Surrogate-model predictions

monoclinic ZrO2 (P21/c, monoclinic), complex formed by Be at the Zr position and Ca at the Zr position by surrogate HSE06 -> association energy for Be_Zr^{0} + Ca_Zr^{0} -> (Be_Zr-Ca_Zr)^{0} (positive means attraction) 1.54 eV